Mo with Ru in solid solution (750 K) / ML-r²SCAN / free energy of segregation to grain boundaries: -0.93 eV
Cu with H in solid solution (750 K) / ML-r²SCAN / free energy of segregation to grain boundaries: -0.20 eV
Ag with Mn in solid solution (400 K) / ML-r²SCAN / free energy of segregation to grain boundaries: -0.02 eV
Ga in Cu at 400 K / ML-r²SCAN / free energy of segregation to grain boundaries: -0.23 eV
Hg in Co at 500 K / ML-r²SCAN / free energy of segregation to grain boundaries: -0.72 eV
Mg in Mo at 850 K / ML-r²SCAN / free energy of segregation to grain boundaries: -0.49 eV
Al with Li in solid solution (500 K) / ML-r²SCAN / free energy of segregation to grain boundaries: -0.22 eV
Mo with H in solid solution (400 K) / ML-r²SCAN / free energy of segregation to grain boundaries: -0.94 eV
Ru with K in solid solution (800 K) / ML-r²SCAN / free energy of segregation to grain boundaries: -1.70 eV
Al with Ta in solid solution (500 K) / ML-r²SCAN / free energy of segregation to grain boundaries: -0.32 eV
Mg in Ta at 600 K / ML-r²SCAN / free energy of segregation to grain boundaries: -0.64 eV
Cu with Au in solid solution (800 K) / ML-r²SCAN / free energy of segregation to grain boundaries: -0.32 eV